These calculated values have been blurred a little, so none is exact.

Going by approximate HSE06, the (5+/7+) transition level below the conduction band for a nearest-neighbor N_O–W_In pair in InGaZnO4 (P2/m, monoclinic, chemically ordered alloy) (remark: N_O–W_In(+7) has rearranged away from the named sites; N_O–W_In(+7) may not be converged; N_O–W_In(+5) is lower with its parts further apart; the host may rearrange around N_O–W_In(+5); N_O–W_In(+5) may not be converged) should be 2.77 eV.
Property: metastable (+/2+) double donor level below the conduction band; system: a nearest-neighbor Al_Zn–H_i pair in zinc-blende ZnS (F-43m, cubic); approximate HSE06 value: about 1.1 eV.
The approximate HSE06 energy to transfer the dopant from the In0.5Ga0.5As interior to the interface for cadmium sitting on gallium or indium sites where the In0.5Ga0.5As layer meets the underlying InP(001) (2D concentration of 1.43×10¹⁴ atoms per cm²) is about 0.1 eV.
Result for the As-doped a-Ti0.33Si0.67/Si contact (sample 1, dopant on Si site 1 in plane 2, with 4 Si neighbors), approximate r²SCAN (VASP, relaxed) level, segregation energy relative to the bulk: about -0.57 eV.
Method: approximate r2SCAN; property: E(impurity in Ge) − E(impurity in Si); structure: Na_i at the Ge/Si(110) heterointerface (2D concentration of 1.59×10¹⁴ atoms per cm²); value: -0.4 eV.
Result for S in place of Ge or Si at the interface of Ge on Si0.25Ge0.75(001) (1.59×10¹⁴ per cm²) (remark: the alloy is an ordered stand-in), approximate r2SCAN level, energy change on moving the impurity from the main interface site to a substitutional site in the germanium interior: 0.16 eV.
